{"compound": "glassy HfO₂-SiO₂-Al₂O₃-SrO (38.6 mol% SiO₂, 13.6 mol% Al₂O₃ and 4.5 mol% SrO, balance HfO₂)", "method": "ML-r2SCAN with HSE06's shift", "remark": "a learned potential made the glass; this method failed a lab check", "estimated E_g (Tauc) [eV]": 6.0}
{"compound": "Cs₂KTaSe₄", "space_group": "P2₁2₁2₁", "method": "ML-HSEsol", "enthalpy of formation [eV atom⁻¹]": -1.3}
{"compound": "Y2BiScO6", "space_group": "R-3", "method": "ML-DFT (r2SCAN)", "G-modulus [GPa]": 61}
{"compound": "GeS in bilayer form", "method": "ML-r2SCAN+rVV10", "remark": "this method failed a lab check", "reversible work of separation per unit interface area [J m-2]": 0.46}
{"compound": "K₃LuSi₃O₉", "space_group": "Pmn2₁", "method": "ML-hybrid DFT (HSE06)", "estimated energy band gap [eV]": 5.9}
{"compound": "P63mc BeO(11-20) on Pnna GeAsSe(001)", "method": "ML-r2SCAN+rVV10 with HSE06 band edges", "VBO (BeO relative to GeAsSe) [eV]": -2.2}
{"compound": "Mo₂Be₁₇", "space_group": "R-3m", "method": "ML-DFT (r2SCAN)", "plasma frequency [eV]": 3.7}
{"compound": "film of niobium(110) on BaO-terminated barium zirconate (001)", "method": "ML-r2SCAN+rVV10", "remark": "this method failed a lab check", "interfacial cleavage energy [J m-2]": 1.0}